Machine-learning estimates, not calculations

ML-estimated r2SCAN+rVV10 run on trigonal Pd3P2S8(0001) deposited on trigonal La2O3(0001) finished: interface separation energy = 0.37 J/m²
ML-estimated r2SCAN+rVV10 run on A15 Cr3Si(100) deposited on cubic TiRu(110) finished: interface separation energy = 4.67 J/m²
ML-estimated r2SCAN+rVV10 run on hexagonal Ru(10-11) deposited on tetragonal Ca2ZnN2(001) (remark: this method failed a lab check: work of separation) finished: interface separation energy = 1.91 J/m²
ML-estimated r2SCAN+rVV10 run on tetragonal CuAlS2(110) deposited on orthorhombic perovskite NdRhO3(100) finished: interface separation energy = 1.74 J/m²